As discussed, the ML-estimated bandgap of BaPbCsO3F is 1.8 eV.
Hint: monoclinic GaBi2H15C5Cl4 (space group P21/c) has an ML-estimated band gap of 2.71 eV.
Among its properties, Gd2CaO4 has an ML-estimated band-gap energy of 5.15 eV.
Na1.5Ag0.5Se (ML-estimated band gap: 2.0 electron volts)